Surrogate-model predictions

1. monoclinic HfO2 (P21/c), Sc at a site normally held by Hf with a single Be atom replacing Hf as its nearest neighbour: ML-HSE06 E_B (neutral) 1.09 eV